{"formula": "monoclinic Fe2PuRb2S6", "sg": "#12", "xc": "ML-HSE06", "predicted bandgap [eV]": 1.64}
{"formula": "tetragonal B2Nb5Sn", "sg": "#140", "case": "Nb and B on each other's sites, charge: 0", "xc": "ML-r2SCAN", "swap energy ΔE_swap for two nearby atoms [eV]": 4.34}